Machine-learning estimates for real and hypothetical materials (not first-principles results):

C10H14Cl2N2O2Ac (space group P-1) was studied in ML-r2SCAN + SOC, where its conduction band spin-splitting energy equals 0.0 meV.

K$_{5}$TlO$_{4}$ (space group No. 137) was studied in ML-r2SCAN + SOC, where its conduction band spin-splitting energy equals 0.0 meV.

Within ML-r2SCAN + SOC, K$_{11}$Zn$_{6}$F$_{23}$ (space group No. 160) is found to have a conduction band spin-splitting energy of 0.0 meV.

Within ML-r2SCAN + SOC, Li$_{2}$SrSnS$_{4}$ (space group No. 2) is found to have a conduction band spin-splitting energy of 0.0 meV.

Y2SiO5 (space group Pnma) was studied in ML-r2SCAN + SOC, where its conduction band spin-splitting energy equals 0.0 meV.

Within ML-r2SCAN + SOC, Y2ThGeON4 (space group I4/mcm) is found to have a conduction band spin-splitting energy of 0.0 meV.

Within ML-r2SCAN + SOC, Li3PO4 (space group Pnna) is found to have a conduction band spin-splitting energy of 0.0 meV.

Within ML-r2SCAN + SOC, C$_{14}$H$_{16}$F$_{2}$O$_{2}$ (space group No. 2) is found to have a conduction band spin-splitting energy of 0.0 meV.

Ba$_{3}$Nb$_{6}$Si$_{4}$O$_{26}$ (space group No. 189) was studied in ML-r2SCAN + SOC, where its conduction band spin-splitting energy equals 0.0 meV.

Within ML-r2SCAN + SOC, K2Ga2O7 (space group C2/c) is found to have a conduction band spin-splitting energy of 0.0 meV.

Ac$_{2}$ONF (space group No. 156) was studied in ML-r2SCAN + SOC, where its conduction band spin-splitting energy equals 0.0 meV.

CaB$_{2}$C$_{2}$ (space group No. 131) was studied in ML-r2SCAN + SOC, where its conduction band spin-splitting energy equals 0.0 meV.

Tl2HgF8 (space group C2/m) was studied in ML-r2SCAN + SOC, where its conduction band spin-splitting energy equals 0.0 meV.

GeI$_{4}$O$_{12}$ (space group No. 2) was studied in ML-r2SCAN + SOC, where its conduction band spin-splitting energy equals 0.0 meV.

Within ML-r2SCAN + SOC, H$_{8}$Pb$_{3}$C$_{3}$N$_{8}$O$_{4}$ (space group No. 14) is found to have a conduction band spin-splitting energy of 0.0 meV.

Within ML-r2SCAN + SOC, YSc$_{3}$S$_{6}$ (space group No. 11) is found to have a conduction band spin-splitting energy of 0.0 meV.

Ba$_{2}$SrUO$_{6}$ (space group No. 225) was studied in ML-r2SCAN + SOC, where its conduction band spin-splitting energy equals 0.0 meV.

NaRhSe$_{2}$ (space group No. 164) was studied in ML-r2SCAN + SOC, where its conduction band spin-splitting energy equals 0.0 meV.

cubic pyrochlore Ca$_{2}$Ta$_{2}$O$_{7}$ was studied in ML-r2SCAN + SOC, where its conduction band spin-splitting energy equals 0.0 meV.

Within ML-r2SCAN + SOC, Zn5Al2S8 (space group C2) is found to have a conduction band spin-splitting energy of 0.0 meV.

C$_{7}$H$_{10}$N$_{2}$O$_{5}$ (space group No. 4) was studied in ML-r2SCAN + SOC, where its conduction band spin-splitting energy equals 0.0 meV.

Within ML-r2SCAN + SOC, MgTiGeO$_{5}$ (space group No. 15) is found to have a conduction band spin-splitting energy of 0.0 meV.

CsCeNbO5 (space group C2/c) was studied in ML-r2SCAN + SOC, where its conduction band spin-splitting energy equals 0.0 meV.

Within ML-r2SCAN + SOC, CoAsP (space group No. 61) is found to have a conduction band spin-splitting energy of 0.0 meV.

LiGaGe$_{2}$Se$_{6}$ (space group No. 9) was studied in ML-r2SCAN + SOC, where its conduction band spin-splitting energy equals 0.9 meV.

CaY2F8 (space group Pbcn) was studied in ML-r2SCAN + SOC, where its conduction band spin-splitting energy equals 0.0 meV.

Within ML-r2SCAN + SOC, Hg$_{12}$Te$_{7}$SI$_{4}$F$_{4}$ (space group No. 12) is found to have a conduction band spin-splitting energy of 0.0 meV.

Cs$_{2}$Na$_{2}$CaSb$_{2}$ (space group No. 166) was studied in ML-r2SCAN + SOC, where its conduction band spin-splitting energy equals 0.0 meV.

Within ML-r2SCAN + SOC, BaTeO3 (space group P41) is found to have a conduction band spin-splitting energy of 23.5 meV.

Within ML-r2SCAN + SOC, Li3PdF5 (space group P4/mbm) is found to have a conduction band spin-splitting energy of 0.0 meV.

Within ML-r2SCAN + SOC, Rb$_{3}$YF$_{6}$ (space group No. 225) is found to have a conduction band spin-splitting energy of 0.0 meV.

Within ML-r2SCAN + SOC, Cu$_{4}$RuPt$_{3}$O$_{12}$ (space group No. 12) is found to have a conduction band spin-splitting energy of 0.0 meV.